Note: every value here is a machine-learned estimate of the named method's result; none was calculated or measured. Some random noise has been added.

Within the ML-predicted HSE06 approximation, the binding energy (energy released when two neutral defects form a neutral pair) for the nearest-neighbour configuration of Ga at a site normally held by Al and Cu at an interstitial site in Al2O3 (R-3c) takes the value 1.4 eV.
For a pair of adjacent defects in zinc-blende GaSb comprising H at a site normally held by Sb and substitutional F on the Sb site, the pair dissociation energy (energy needed to split the neutral pair into isolated neutral defects) at the ML-predicted HSE06 level of theory is about 2.1 eV.
ML-predicted HSE06 puts the defect-defect binding energy for Au at an interstitial site as a nearest neighbour of an interstitial O atom in Si (remark: all defects neutral) at 0.6 eV.
Note on the defect formed when an empty Al lattice site captures the O_i defect in α-Al2O3: neutral complex binding energy with ML-predicted HSE06 is 4.4 eV.
ML-predicted r2SCAN predicts the segregation energy (best interface site versus semiconductor bulk, negative values favour pile-up) for a single Sb atom replacing Si at the Ni3Ge (Cu3Au type)/Si(110) interface (remark: an idealized interface) to be -0.7 eV.
For B-ended Mo2B(001) (CuAl2 structure) covered first with an amount of O equivalent to 0.22 ML and then with W(110) (remark: this method has passed no lab check, and failed one on pairs that react), the relaxed separation work at the ML-predicted r2SCAN+rVV10 level of theory is 3.7 J/m².
In this work, the neutral-pair binding energy for the Bi_Si substitutional defect paired with substitutional Cr on the Si site at nearest-neighbour distance in SiGe at the ML-predicted HSE06 level is 1.5 eV.
The short answer is that the ML-predicted r2SCAN minimum segregation energy (interface minus semiconductor interior, at the most favourable site) for a single Ga atom replacing Ge at the interface that Ge(001) forms with amorphous Zr0.8Sc0.2O1.9 (remark: an idealized interface; a learned potential made the glass) is -0.4 eV.
The ML-predicted HSE06 value of the defect-defect binding energy for monolayer MoS2 in which an empty Mo lattice site has captured the Hf adatom (remark: all defects neutral) is 7.29 eV.
The entry for a layer of Na(110) on a substrate of Sc2O3(110) (bixbyite structure) with an amount of S equivalent to 1.42 ML sandwiched between them (remark: not checked against measurements) records the ML-predicted r2SCAN relaxed interfacial work of separation as 0.1 J/m².
The ML-predicted HSE06 neutral-interstitial binding energy for the H_i defect bound to the Sb4V cluster in silicon is 1.0 eV.
Modelling the first-neighbour pair formed by Si occupying one As site and a single W interstitial in GaAs (F-43m) with ML-predicted HSE06, one finds that the neutral-pair binding energy is 1.3 eV.
For a layer of Sr(111) on a substrate of Al-ended V2AlC(0001) (211 MAX structure) with 0.86 ML of C sandwiched between them (remark: this method has passed no lab check, and failed one on pairs that react), the ML-predicted r2SCAN+rVV10 work of separation (relaxed, with the impurity staying on whichever surface gives the lower energy) is 1.4 J/m².
The ML-predicted r2SCAN data give the segregation energy per atom (most stable interface position minus a position inside the semiconductor) for the ZrGe2/SiGe(110) interface with interstitial Ti (remark: an idealized interface) as -2.4 eV.
Next is Hf at an interstitial site with the Ru-on-Ge substitution as its nearest neighbour in SiGe (F-43m), where ML-predicted HSE06 puts the neutral-state binding energy at 1.8 eV.
